* CsKLi4Sb2 in Pmm2: ML-r2SCAN + SOC r2SCAN gap with the coupling 1.07 eV
* Sr$_{3}$Mg$_{6}$In$_{5}$ in #71: ML-r2SCAN elastic constant (C12) 27 GPa